Estimates for ideal, clean interfaces

Crystal	Functional	Remark	Work of separation [J m⁻²]
I4/mcm Ta2B(001) on Pm-3m BaSnO3(100)	surrogate r2SCAN+rVV10	this method failed a lab check: work of separation	3.53
TiRu(111) [Pm-3m] deposited on Tm(0001) [P6_3/mmc]	surrogate r2SCAN+rVV10	-	4.03